Output of a DFT surrogate for materials that may not exist (not calculations).

Q: What does ML-DFT (r2SCAN) give for FeCoB metallic glass (atomic ratio Fe:Co:B = 54:28:18) (remark: a learned potential made the glass)?
A: The mean bond length is 2.467 Å.

Q: What does ML-r2SCAN+rVV10 give for amorphous Hf51Lu49 oxynitride with 28% N (remark: a learned potential made the glass)?
A: The mean bond length is 2.185 Å.

Task: estimate the ML-r2SCAN+rVV10 result for amorphous Ti55Te30Nb15 oxide (remark: a learned potential made the glass).
Answer: mean bond length 1.941 Å

Q: What does ML-DFT (r2SCAN) give for CuZrHf metallic glass (atomic ratio Cu:Zr:Hf = 60:24:16) (remark: a learned potential made the glass)?
A: The mean bond length is 2.814 Å.